Estimates from a network trained on simulations (not first-principles results):

Task: estimate the ML-HSE result for Th2CH2 [P-3m1].
Answer: predicted band gap 0.00 eV

Task: estimate the ML-HSE result for NaLa12Sn2AgO24 [P1].
Answer: predicted band gap 2.03 eV

Task: estimate the ML-HSE result for B3 H2 Na3 O7 [Pnma, no. 62].
Answer: predicted band gap 6.37 eV

Task: estimate the ML-HSE result for Br5 I1 V2 [P1, no. 1].
Answer: predicted band gap 2.25 eV

Task: estimate the ML-HSE result for Zr3Sc16Nb3N16 [R3m].
Answer: predicted band gap 0.00 eV

Task: estimate the ML-GW (G₀W₀@r2SCAN) result for As9 Be2 Cu4 Sb3 Sn6 [C2, no. 5].
Answer: predicted band gap 0.41 eV

Task: estimate the ML-HSE result for O9 Sr1 Ti4 [P321, no. 150].
Answer: predicted band gap 4.54 eV

Q: What does ML-HSE give for AgSc3Pa3S8 [P4/nmm]?
A: The predicted band gap is 0.00 eV.

Task: estimate the ML-evGW0 result for Be7ZnS4O4 [Cm].
Answer: predicted band gap 5.88 eV

Q: What does ML-HSE give for ScIrNbO6 [P42nm]?
A: The predicted band gap is 1.40 eV.

Task: estimate the ML-HSE result for Ti3Pt7Cu4 [Cmmm].
Answer: predicted band gap 0.00 eV

Task: estimate the ML-GW (G₀W₀@r2SCAN) result for O4 Si1 Sr2 [P2₁/c, no. 14].
Answer: predicted band gap 7.55 eV

Task: estimate the ML-DD-r2SCANH with spin-orbit coupling result for Fe3 In6 Se8 Te4 [P3, no. 143].
Answer: predicted band gap 1.65 eV

Task: estimate the ML-HSE result for Sc6SiS4 [Cmcm].
Answer: predicted band gap 0.00 eV

Q: What does ML-HSE give for ErBiAsAt3 [P3] (remark: 4f levels left out)?
A: The predicted band gap is 1.21 eV.

Q: What does ML-HSE06 with spin-orbit coupling give for HgBe4S5 [I-4]?
A: The predicted band gap is 3.54 eV.

Q: What does ML-HSE give for C₂₀H₁₅AuS₂Sn [C2/c, no. 15]?
A: The predicted band gap is 3.05 eV.

Q: What does ML-HSE give for BaS5Si3 [Cmcm]?
A: The predicted band gap is 2.65 eV.

Task: estimate the ML-HSE result for C₁₇H₂₀F₂V₄O₃S [P1, no. 1].
Answer: predicted band gap 2.99 eV

Q: What does ML-DD-r2SCANH with spin-orbit coupling give for S4 Te1 Zn5 [I4̄2m, no. 121]?
A: The predicted band gap is 2.79 eV.

Q: What does ML-HSE give for Hf1 N5 Y4 [I4, no. 79]?
A: The predicted band gap is 0.00 eV.

Q: What does ML-DD-r2SCANH give for Cs2 Ga1 Ho1 Nb4 O14 [C2/c, no. 15] (remark: 4f levels left out)?
A: The predicted band gap is 6.53 eV.

Q: What does ML-HSE give for Ba12 Fe4 O19 [C2/m, no. 12]?
A: The predicted band gap is 1.15 eV.

Task: estimate the ML-HSE result for I3 In2 K1 [I4/mmm, no. 139].
Answer: predicted band gap 2.11 eV

Task: estimate the ML-HSE result for Ac1 Cr1 Rb2 S4 [P3̄m1, no. 164].
Answer: predicted band gap 2.56 eV

Q: What does ML-HSE give for Be1 O6 Si2 Zn1 [Ibam, no. 72]?
A: The predicted band gap is 6.21 eV.

Q: What does ML-HSEsol give for Ca1 S4 Sb2 [R3̄m, no. 166]?
A: The predicted band gap is 1.26 eV.

Task: estimate the ML-HSE result for Al1 Ca3 P3 [Cmce, no. 64].
Answer: predicted band gap 1.81 eV

Task: estimate the ML-HSE result for Mg1 Sc1 Te4 [P2₁/c, no. 14].
Answer: predicted band gap 0.12 eV

Task: estimate the ML-HSE result for Ag23 F8 Li1 S8 [P1, no. 1].
Answer: predicted band gap 1.29 eV

Task: estimate the ML-HSE result for Ca5 Mg1 N4 [P6₃mc, no. 186].
Answer: predicted band gap 2.04 eV

Task: estimate the ML-DD-RSH-CAM with spin-orbit coupling result for Au3 Bi4 In1 Sb3 Se13 [C2, no. 5].
Answer: predicted band gap 0.47 eV